Surrogate-model predictions

When P6/mmm BaAg5(11-21) on Cm ScAl3N4(010) [wurtzite (11-20)] is calculated with ML-predicted r2SCAN+rVV10 (remark: this method failed a lab check: work of separation), the work of interfacial separation is 1.22 J/m2.